All values below are estimates from a machine-learned model of what the named method would give, not calculations or measurements. Some random noise has been added.

We consider β-gallia-type Al2O3(100) covered first with 9.2e14 atoms/cm² of B and then with Ta(110) (remark: this method failed a lab check: a work of adhesion's change between two substrates), for which the ML-predicted r2SCAN+rVV10 relaxed separation work is about 0.9 J/m².
[ML-predicted r2SCAN] The relaxed work of separation (cost per unit area of detaching the film, with the impurity on the more favourable face) for the interface between TiN(001) and WB(112) (α-MoB structure) containing S at 10.4 atoms per nm² (remark: not checked against measurements) is 0.55 J/m².
For an overlayer of Sb(0001) on X1 oxyorthosilicate-type La2SiO5(100) with 7.6 atoms/nm² of C at the buried interface (remark: not checked against measurements), ML-predicted r2SCAN gives the relaxed separation work (lower of the values for leaving the impurity on the film or on the substrate) as 0.02 J/m².
ML-predicted r2SCAN | Ag(001) in contact with ZrO2(101) (tetragonal zirconia structure) across an interface containing 2.9e14 Ti atoms per square centimetre (remark: not checked against measurements) | work of separation (relaxed separated slabs minus the joined interface, per unit area, with the impurity on its preferred side) | about 1.1 J/m2
Turning to the CuZn(110)/Co2Si-type Ni2Si(210) interface with an amount of B equivalent to 0.35 ML (remark: not checked against measurements), the ML-predicted r2SCAN work of separation (relaxed, with the impurity staying on whichever surface gives the lower energy) amounts to 2.6 J/m2.
The relaxed interfacial work of separation obtained with ML-predicted r2SCAN+rVV10 for Cu(001) on TiO2-ended BaTiO3(001) (cubic perovskite structure) with 7.6e14 atoms/cm² of F trapped beneath the film (remark: this method failed a lab check: a work of adhesion's change between two substrates) is 1.32 J/m2.
For the Ir(111)/ZrO2(101) (tetragonal zirconia structure) boundary decorated with an amount of O equivalent to 0.29 ML (remark: this method failed a lab check: a work of adhesion's change between two substrates), the work of adhesion (energy per area to part the interface into relaxed surfaces, leaving the impurity where the energy is lower) at the ML-predicted r2SCAN+rVV10 level of theory is 1.4 J/m².
In the ML-predicted r2SCAN description of Pd(111) on Ta2O5(100) (B-type pentoxide structure) with B at a coverage of 1/3 ML where the two meet (remark: not checked against measurements), the relaxed work of separation is about 1.42 J/m2.
